Compound  Symmetry  System  Method  Remark  Result
a-Si–Al–P–O (17.9 at.% Si, 9.1 at.% Al, 6.7 at.% P and 66.3 at.% O)  -  -  ML-r²SCAN with HSE06's shift  a learned potential made the glass; this method failed a lab check  predicted Tauc band gap 7.15 eV
Sr$_{6}$W$_{3}$O$_{14}$  #143  -  ML-PBEsol+U  -  ε$_{∞}$ 3.97
a-Al$_{0.5}$Er$_{0.5}$O$_{1.09}$N$_{0.27}$ gate dielectric on GaAs  -  -  ML-r²SCAN with hybrid band edges  a learned potential made the glass; this method failed a lab check; 4f levels left out  ΔE$_{c}$ (insulator relative to the semiconductor) 1.82 eV
KAlBi  #57  (010) slab  an ML model of the study of adsorption in HSE06+D4 (starting from r²SCAN's structures)  -  energy of adsorption of CO from the D4-corrected HSE06 hybrid functional -0.34 eV
Ca2Zn9Ga2Cu9Ag2  P-4m2  -  ML-r²SCAN  -  predicted energy band gap 0.00 eV
Ag$_{2}$RaSnSe$_{3}$S  #8  vanadium dopant on a tin site  ML-r²SCAN with HSE06 band edges  further charges may be stable  acceptor ionization energy (0/-) 0.58 eV
Hf$_{5}$In$_{2}$B$_{8}$  #12  (010) slab  ML-RPBE  -  energy of adsorption of CO (GGA-RPBE) -0.48 eV
In7GaSn8PdRh7  F-43m  -  ML-r²SCAN+rVV10  -  elastic shear modulus 34.9 GPa
amorphous NiCoZr alloy (atomic ratio Ni:Co:Zr = 66:19:15)  -  -  ML-r²SCAN  a learned potential made the glass  ΔE$_{form}$ -0.11 eV atom⁻¹
Be$_{4}$GeP  #62  (101) slab  ML-r²SCAN  -  surface energy per unit area 0.65 J/m2
La$_{4}$Sc$_{3}$AlS$_{12}$  #2  -  ML-r²SCAN  -  electronic part of the relative permittivity at the r²SCAN level 6.98
amorphous As22Pb15Ge9S54  -  -  ML-r²SCAN with HSE06's shift  a learned potential made the glass; this method failed a lab check  predicted Tauc band gap 1.78 eV
Hf$_{3}$Ti$_{3}$Ga$_{2}$BN  #99  V$_{N}$[0], N-rich chemical potentials  ML-r²SCAN  -  formation energy 4.59 eV
RuWO$_{6}$  #4  V$_{W}$[0], W-rich chemical potentials  ML-r²SCAN  -  formation energy 11.45 eV
Im$\bar{3}$m K(111) deposited on R$\bar{3}$m Ba$_{2}$PCl(10$\bar{1}$4)  -  -  ML-r²SCAN+rVV10  this method failed a lab check  interfacial work of separation 0.32 J/m2
As$_{2}$Pd$_{5}$Mn$_{2}$  #123  (001) slab  ML-r²SCAN  -  E$_{ads}$(H) from r2SCAN -0.11 eV
a-Al–P–Sr–O–N (26.2 at.% Al, 10.8 at.% P, 8.1 at.% Sr, 15.9 at.% O and 39 at.% N)  -  -  ML-r²SCAN+rVV10  a learned potential made the glass  elastic modulus 151 GPa
AlTa$_{6}$N$_{3}$  #11  (100) slab  ML-r²SCAN  -  surface energy per unit area 2.22 J/m2
Pm$\bar{3}$m TiRu(100) on a P2$_{1}$/m HfSe$_{3}$(001) substrate  -  -  ML-r²SCAN+rVV10 with HSE06 band edges  this method failed a lab check  Schottky barrier Φ$_{n}$ -0.03 eV
CaCd$_{2}$F$_{6}$  #70  (001) slab  ML-r²SCAN+rVV10  -  surface energy per unit area 0.73 J/m2
PbGeI4  C2/m  -  ML-HSE  -  predicted energy band gap 2.59 eV
Ca$_{3}$In$_{2}$Ge$_{3}$O$_{12}$ garnet  -  In$_{Ca}$  ML-r²SCAN with HSE06 band edges  further charges may be stable  (+/0) donor level above the valence band 4.11 eV
Li$_{4}$HfTiO$_{6}$  #5  Hf$_{i}$ migration, ion charge: 3, path: the easiest  ML-HSE06 on a learned potential's paths  -  migration energy 1.53 eV
KRbSe  Pnma  (001) surface  ML-r²SCAN+rVV10  -  surface energy per unit area 0.37 J/m2
Ba$_{3}$RaPb$_{6}$Br$_{20}$  #15  Br$_{i}$ migration, ion charge: -1, path: the easiest  ML-r²SCAN+rVV10 on a learned potential's paths  -  migration energy 0.44 eV
amorphous SiO$_{2}$/HfO$_{2}$ with a mixed-oxide dipole layer (75% Ac, 25% Zr)  -  -  ML-r²SCAN  a learned potential made the glass; this method failed a lab check; the HfO2 is largely crystalline  threshold voltage shift ΔV$_{th}$ -0.507 V
TiVC  #156  -  ML-r²SCAN, quasi-harmonic to first order  -  direction-averaged linear expansion coefficient α$_{L}$(300 K) computed with the r2SCAN functional 5.5 ppm/°C
NiAsP  #198  (100) slab  an ML model of the study of adsorption in HSE06+D4 (starting from r²SCAN's structures)  -  energy of adsorption of OH from the D4-corrected HSE06 hybrid functional -0.05 eV
amorphous P71Co29 oxide  -  -  ML-r²SCAN with HSE06's shift  a learned potential made the glass; this method failed a lab check  predicted Tauc band gap 4.74 eV
Ga$_{2}$Si$_{2}$Sb$_{2}$TeSe  #4  -  ML-r²SCAN  -  electronic part of the relative permittivity at the r²SCAN level 11.0
a-GeSeS (atomic ratio Ge:Se:S = 27:53:20)  -  -  ML-r²SCAN with HSE06's shift  a learned potential made the glass; this method failed a lab check  predicted Tauc band gap 1.86 eV
I4/mmm PbF$_{4}$(001) deposited on P4$_{2}$/mnm GeO$_{2}$(110)  -  -  ML-r²SCAN+rVV10  this method failed a lab check  interfacial work of separation 0.80 J/m2